formula, space group, method, phonon free energy F_ph(50 K) [meV atom⁻¹]
InSnBSe5, P-1, ML-r2SCAN+rVV10, 33.1
zirconium titanium nitride ZrTi₂N, Cmmm, ML-r²SCAN, 56.3
thulium zirconium vanadium nitride Tm₂Zr₂V₈N₅, P3̄m1, ML-r²SCAN, 56.5
intermetallic NbNiZn, F4̄3m, ML-r²SCAN, 32.7
intermetallic IrBe₅, F4̄3m, ML-r²SCAN, 84.4
intermetallic MgFeSn₂, Cmcm, ML-r²SCAN, 26.3
Ta2SiO7, P-1, ML-r²SCAN, 82.1
BiSCP, P6₃mc, ML-r²SCAN, 53.1
strontium niobium oxide Sr₂Nb₂O₇, P2₁, ML-r²SCAN, 61.9
Li2Th(NO3)6, P21/c, ML-r²SCAN, 104.8
lanthanum telluride La₂Te₃, C2/m, ML-r2SCAN+rVV10, 15.5
NiSnTeO₆, P3̄1c, ML-r2SCAN+U, 74.2
Ta2V2GaNi2, Fd-3m, ML-r²SCAN, 35.0
Sr(OH)F, P2₁2₁2₁, ML-r²SCAN, 111.6
CdTeO2F2, I41md, ML-r²SCAN, 50.7
InAlTeS₂, Cmc2₁, ML-r2SCAN+rVV10, 36.9
H2Pb2C2N8O, P21/c, ML-r²SCAN, 133.5
Li₂Fe(SeO₄)₂, P2₁/c, ML-r2SCAN+U, 74.3
LiCu₂PS₄, I4̄2m, ML-r²SCAN, 46.0
EuSrVS4, P21/m, ML-r2SCAN+rVV10, 34.5
palladium nickel nitride Pd₃Ni₃N, Fd3̄m, ML-r²SCAN, 37.8
rubidium thallium beryllium chloride RbTlBeCl₄, P2₁/m, ML-r2SCAN+rVV10, 30.8
aluminum chromium silicide Al₃Cr₂Si₃, Cmcm, ML-r²SCAN, 52.3
intermetallic Mn₃Rh, Pm3̄m, ML-r²SCAN, 33.2
SrHCoN₂, C2/m, ML-r²SCAN, 108.7
LiTlHAsO₃, C2, ML-r2SCAN+rVV10, 90.7
MgBeSeS, R3m, ML-r²SCAN, 52.4
CsBePO₄, C2/m, ML-r²SCAN, 91.5
AgAlGeO₄, I4̄, ML-r²SCAN, 73.0
manganese aluminum rhenium oxide MnAlReO₇, P3̄, ML-r2SCAN+U, 82.9
Ti₂Co₆Se₅S₅, P1̄, ML-r²SCAN, 37.9
BaMg2(PO4)2, P-3, ML-r²SCAN, 86.6